Estimates, from a fitted model

# ML-estimated Young's modulus [GPa]; ML-estimated atomic volume Ω [Å³]; ML-estimated melting point [K]; ML-estimated polycrystalline bulk modulus [GPa]
Gd$_2$Sn$_{0.98}$Ge$_{0.02}$S$_5$: 90, 20.9, 1629, 81
Yb$_{1.09}$Sc$_{0.91}$Si$_2$O$_7$: 200, 12.08, 2176, 157
Ta$_5$Pd$_2$: 200, 17.10, 2147, 219
V$_2$S: 220, 13.56, 1908, 155
Y$_6$Mn$_2$Al$_7$Ge$_4$S: 140, 19.43, 1636, 87
Y$_2$MgGe$_2$: 140, 22.3, 1923, 76
MoSn$_2$: 170, 20.5, 1492, 117
cubic Mg$_{12}$Y (Fm$\bar{3}$m): 58, 24.0, 913, 38.1